Surrogate-model predictions

diamond-cubic Ge (space group Fd-3m), P on Ge's site next to interstitial Li by ML-estimated HSE06 (remark: shallow levels aren't counted) → E_c − ε(0/2+) 0.2 eV
4H-SiC, complex of Mg incorporated on the Si sublattice and Li at an interstitial site by surrogate HSE06 (remark: shallow levels aren't counted) → E_c − ε(1-/0) 2.46 eV
beta-Si3N4, complex of O incorporated on the N sublattice and Y incorporated on the Si sublattice by surrogate HSE06 (remark: shallow levels aren't counted) → E_c − ε(0/1+) 5.6 eV
diamond cubic Si (space group Fd-3m), As on Si's site next to interstitial Li by ML-HSE06 (remark: shallow levels aren't counted) → E_c − ε(0/2+) 0.25 eV
monoclinic HfO2 (space group No. 14), complex of Cr at an interstitial site and F at an interstitial site by surrogate HSE06 (remark: shallow levels aren't counted) → E_c − ε(1-/0) 1.69 eV
sapphire (Al2O3), complex of Ga incorporated on the Al sublattice and P incorporated on the Al sublattice by surrogate HSE06 (remark: shallow levels aren't counted) → E_c − ε(2-/0) 2.02 eV
monoclinic Ga2O3, complex of Ag incorporated on the Ga sublattice and N incorporated on the O sublattice by ML-predicted HSE06 (remark: shallow levels aren't counted) → E_c − ε(3+/4+) 3.75 eV
2H-MoS2 (space group P63/mmc), As on Mo's site next to a vacancy of S by ML-HSE06 (remark: shallow levels aren't counted) → E_c − ε(2-/1-) 0.01 eV
wurtzite GaN, complex of Nb incorporated on the Ga sublattice and Se incorporated on the N sublattice by estimated HSE06 (remark: shallow levels aren't counted) → E_c − ε(1+/2+) 1.28 eV
c-In2O3, complex of Se incorporated on the O sublattice and Se incorporated on the O sublattice by ML-estimated HSE06 (remark: shallow levels aren't counted) → E_c − ε(0/2+) 0.98 eV
wurtzite AlN (space group P63mc), Sb on Al's site next to interstitial Co by surrogate HSE06 (remark: shallow levels aren't counted) → E_c − ε(3+/4+) 4.82 eV
HfZrO4 (space group No. 7), complex of Lu incorporated on the Hf sublattice and Y incorporated on the Zr sublattice, an ordered alloy by ML-HSE06 (remark: shallow levels aren't counted) → E_c − ε(1+/2+) 5.19 eV